Cd₃B₃SbSi₂O₁₄ in P321, (0001) facet by ML-PBEsol -> ionization potential 6.50 eV
VU3(PO4)6 in P1 by ML-r²SCAN+U -> shear modulus 33.4 GPa
In₀.₅Ga₀.₅As₀.₁₂₅Sb₀.₈₇₅/Al₀.₈₇₅In₀.₁₂₅As heterojunction on a (001) GaSb substrate by ML-HSE06+SOC (remark: this method failed a lab check) -> electron barrier from the first layer into the second 0.19 eV
PdThSe₂ in P3m1 by ML-r2SCAN -> electronic permittivity 10.0
TiSnSi in P-3m1, (0001) surface by an ML model of the study of adsorption in HSE06+D4 (starting from r²SCAN's structures) -> adsorption energy of N by HSE06+D4 0.77 eV
NSc₆ in Fm3̄m by ML-r2SCAN (remark: without LO-TO splitting) -> top optical phonon 437 cm⁻¹
Y4AlSiO8N in P21/c by ML-r2SCAN (remark: without LO-TO splitting) -> top optical phonon 982 cm⁻¹
Sr₉Y₂O₁₂ in P3̄m1, (0001) facet, from the bulk band edges by ML-HSE06 -> ionization potential 5.27 eV
bilayer of SbTe₂ by ML-r²SCAN+rVV10 (remark: this method failed a lab check) -> work of separation 0.362 J/m²
niobium in aluminum at 650 K by ML-r2SCAN -> free energy of segregation to grain boundaries -0.37 eV
Cs2K4Rb3Nb2ReO12 in P-1 by ML-r2SCAN -> electronic permittivity 3.05
Sc₃Cr₁₆Si₃B₂ in Pnma by ML-r2SCAN -> plasma frequency 1.41 eV
MgAlSbTe in R3m by ML-HSE06 (remark: without LO-TO splitting) -> top optical phonon 330 cm⁻¹
Rb₂NaBiBr₆ in R3̄ by ML-r²SCAN+rVV10 -> mean electron mass 0.82 electron masses
β-Al₁.₂₅In₀.₂₅Ga₀.₅O₃/β-Ga₁.₇₅Al₀.₂₅O₃ heterojunction on a (010) β-AlGaO₃ substrate by an ML model of a dielectric-dependent hybrid+SOC (remark: this method failed a lab check) -> hole barrier from the first layer into the second -0.16 eV
CaGe₀.₂₅Ti₀.₇₅O₃/KTaO₃ heterojunction on a (001) SrTiO₃ substrate by an ML model of a dielectric-dependent hybrid+SOC (remark: this method failed a lab check) -> hole barrier from the first layer into the second 0.20 eV
CaLaYAg in P4mm by ML-r2SCAN -> predicted band gap 0.00 eV
ordered GeTe₀.₄S₁.₆ in I4̄, neutral vacant tellurium site, under tellurium-rich conditions by ML-r2SCAN -> defect formation energy 0.92 eV
Na₂ScBiSe₄ in P4₂/m by ML-r²SCAN+rVV10 -> hole mass 0.59 m_e
Ge₀.₃₄₃₇₅Si₀.₆₅₆₂₅/Ge₀.₂₁₈₇₅Si₀.₇₈₁₂₅ heterojunction on a (001) InP substrate by ML-HSE06+SOC (remark: this method failed a lab check) -> electron barrier from the first layer into the second -0.06 eV
CuZn(110)/MgTiO₃(101̄4) interface by ML-r²SCAN+rVV10 (remark: this method failed a lab check) -> work of separation 0.79 J/m²
BaSr3O4 in Pm-3m, F on O's site by an ML model of the study of a defect (r²SCAN, against HSE06's band edges) (remark: further charges may be stable) -> defect's formation energy in mid-gap, under the growth that favours it -1.14 eV
MoSiO5 in P21/c by ML-r²SCAN+U and PBEsol+U -> static permittivity 11.3
W(110)/ZrSiO₄(100) interface by ML-r²SCAN+rVV10 with HSE06 band edges -> electron barrier 1.95 eV
amorphous Al₂₅.₁Lu₁₀.₂Si₃.₉O₆₀.₈ by ML-r²SCAN+rVV10 (remark: a learned potential made the glass) -> Young's modulus 126 GPa
1L MoS₂ covered by amorphous La₀.₉Sr₀.₁O₁.₄₅ by ML-r²SCAN with hybrid band edges (remark: a learned potential made the glass; this method failed a lab check) -> electron barrier 3.70 eV
BaHI(001) [P4/nmm] on a MgF₂(110) [P4₂/mnm] substrate by ML-r²SCAN+rVV10 with HSE06 band edges -> valence offset (film less substrate) 5.21 eV
PdS₂ in C2/c, Pd_S + S_Pd antisite pair, charge: 0 by ML-r2SCAN -> energy to exchange two nearby atoms 2.69 eV
TaGa₂Pd in I4̄m2, (001) facet by ML-r2SCAN -> surface energy 1.67 J/m²
La₂Al₂Ga₃WN₉ in Pna2₁ by ML-r2SCAN -> electronic permittivity 6.03
Zr in P6₃/mmc, dilute solid solution of germanium by ML-r2SCAN -> heat of solution from its element -1.07 eV
CoSi₂(110) [Fm3̄m]/ZnP₂(001) [P4₃2₁2] contact by ML-r²SCAN+rVV10 with HSE06 band edges (remark: this method failed a lab check) -> electron barrier 0.96 eV